According to ML-r²SCAN+D3, amorphous Si29S15Se56 (remark: a learned potential made the glass) has a ΔE_f of -0.4 eV per atom.
According to ML-HSE06 with spin–orbit coupling, the interface of CdSe0.75Te0.25 with Hg0.125Zn0.375Mg0.5S0.125Te0.875, (001) orientation, at the in-plane lattice constant of CdTe (remark: this method failed a lab check) has a valence band lineup (CdSe0.75Te0.25 measured from Hg0.125Zn0.375Mg0.5S0.125Te0.875) of -0.1 eV.
According to ML-r²SCAN with HSE06 band edges, a Ce atom occupying a Bi lattice site in half-Heusler BiCoZr (remark: further charges may be stable) has an E(+/0) - E_VBM of 0.3 eV.
According to ML-r²SCAN and HSE06, BaCr2O4 in Fd-3m has a clamped-ion dielectric permittivity ε(∞) of 4.2.
At the ML-r2SCAN meta-GGA level, the (310) surface of TiP4O12 in Pbcn (from the bulk band edges) shows an ionization potential (IP) of 9.8 eV.
According to ML-r2SCAN meta-GGA, ordered Sr0.75Ca2.25Sn2O7 in Cc has an optical dielectric constant calculated with r2SCAN of 3.7.
At the ML-r²SCAN with HSE06 band edges level, the point defect v_Be in BeZnSn2As4 in I-42m (under the most favorable growth conditions for the defect) (remark: further charges may be stable) shows a defect formation energy at mid-gap of 1.4 eV.
At the ML-r²SCAN+rVV10 level, bilayer AsOCl2 (remark: this method failed a lab check) shows a work of adhesion of 0.17 J m⁻².
According to ML-HSEsol, ordered TlTi6Zn6Te6.5Se6.5 in P1 has an estimated band gap E_g of 1.0 eV.
According to ML-r²SCAN+rVV10 with HSE06 band edges, P-6m2 MoP(10-10) on F-43m AlAs(110) (remark: this method failed a lab check) has an n-type SBH of 0.7 eV.
According to ML-r²SCAN+rVV10, the (10-11) face of EuHgSn2P2 in P-3m1 has a vacuum work function of 4.0 eV.
At the ML-HSE06 hybrid DFT level, Al on Ge's site in MgGeP2 in I-42d (remark: further charges may be stable) shows an E(+/0) - E_VBM of 0.0 eV.